Machine-learning estimates, not calculations

- wurtzite GaN (P63mc), single Ni interstitial as a nearest neighbour of Al substituting for Ga: ML-estimated HSE06 (remark: shallow levels aren't counted) +2/+1 thermodynamic level (from VBM) 0.82 eV
- ZrSiO4 (I41/amd), complex of a Be atom occupying a Zr site and Zr in place of one Si atom: ML-predicted HSE06 (remark: shallow levels aren't counted) ε(0/-1) − E_V 1.45 eV
- zinc-blende ZnS, Sc on Zn's site next to interstitial S: estimated HSE06 (remark: shallow levels aren't counted) +1/0 level, VBM-referenced 2.65 eV
- zinc-blende GaAs (F-43m), complex of an interstitial K atom and Mn on the Ga sublattice at nearest-neighbour separation: ML-estimated HSE06 (remark: shallow levels aren't counted) transition level above valence band (+1/0) 0.12 eV
- monoclinic Ga2O3, As on Ga's site next to In on Ga's site: ML-predicted HSE06 (remark: shallow levels aren't counted) position of the +2/0 level above the VBM 2.89 eV
- α-Al2O3, P_O-Cl_i pair: estimated HSE06 (remark: shallow levels aren't counted) thermodynamic +1/0 level above the valence band 3.25 eV
- germanium, complex of an In_Ge substitution and Zn on the Ge site: surrogate HSE06 (remark: shallow levels aren't counted) ε(-1/-2) − E_V 0.33 eV
- rhombohedral LaAlO3 (R-3c), complex of an empty Al lattice site and the Fe interstitial at nearest-neighbour separation: ML-predicted HSE06 (remark: shallow levels aren't counted) ε(+3/+2) above the valence band maximum 0.56 eV
- wurtzite AlN, V_N-V_N pair: surrogate HSE06 (remark: shallow levels aren't counted) transition level for +5/+4 relative to the VBM 0.03 eV
- 2H-WSe2 (P63/mmc), Re_W-Cu_i complex: surrogate HSE06 (remark: shallow levels aren't counted) +1/0 ionization level above the VBM 0.85 eV
- silicon, extra, interstitial Cr atom beside P in place of one Si atom: estimated HSE06 (remark: shallow levels aren't counted) +1/0 thermodynamic level (from VBM) 1.11 eV
- tungstenite (WS2) (P63/mmc), Al on W's site next to C on W's site: surrogate HSE06 (remark: shallow levels aren't counted) -1/-2 thermodynamic level (from VBM) 0.59 eV
- m-ZrO2, nearest-neighbor pair of a Sc atom occupying a Zr site and a Li_Zr substitution: ML-estimated HSE06 (remark: shallow levels aren't counted) transition level above valence band (-1/-2) 1.42 eV
- bixbyite In2O3, Ta_In substitution beside an O_In substitution: ML-predicted HSE06 (remark: shallow levels aren't counted) thermodynamic +2/+1 level above the valence band 1.55 eV
- quartz-type GeO2, Nb on Ge's site next to Ti on Ge's site: ML-HSE06 (remark: shallow levels aren't counted) transition level above valence band (+1/0) 4.54 eV
- polar orthorhombic HfO2, W on the Hf sublattice and Mo occupying one Hf site on neighbouring sites: estimated HSE06 (remark: shallow levels aren't counted) position of the +1/0 level above the VBM 3.52 eV
- diamond, Ru_C-N_i pair: estimated HSE06 (remark: shallow levels aren't counted) transition level above valence band (0/-1) 4.08 eV
- Hf0.5Zr0.5O2 in hafnia's polar orthorhombic form, with Hf and Zr in alternate (001) planes, La on Hf's site next to Si on O's site: ML-estimated HSE06 (remark: shallow levels aren't counted) location of ε(+3/+1) above the valence band edge 2.88 eV
- hafnon, HfSiO4, interstitial Be next to interstitial O: ML-predicted HSE06 (remark: shallow levels aren't counted) 0/-2 charge-state transition energy above the VBM 5.99 eV
- bixbyite Y2O3, Ge on the Y sublattice and the Mo_Y substitutional defect side by side: ML-estimated HSE06 (remark: shallow levels aren't counted) thermodynamic charge transition level (-3/-4) from the valence band 5.59 eV
- InGaZnO4 (P2/m), Fe on In's site next to Fe on Zn's site, an ordered alloy: ML-predicted HSE06 (remark: shallow levels aren't counted) +1/0 ionization level above the VBM 2.2 eV
- beta-Si3N4, complex of Cd at a site normally held by Si and Si substituting for N at nearest-neighbour separation: ML-estimated HSE06 (remark: shallow levels aren't counted) -1/-3 level relative to the VBM 4.53 eV
- bulk 2H-MoS2, substitutional Sb on the Mo site directly beside the Mo monovacancy: ML-estimated HSE06 (remark: shallow levels aren't counted) ε(-1/-2) above the valence band maximum 0.68 eV
- α-quartz SiO2 (P3221), single Y atom replacing Si with substitutional Sn on the Si site as its nearest neighbour: ML-estimated HSE06 (remark: shallow levels aren't counted) (0/-1) level measured from the valence band maximum 2.28 eV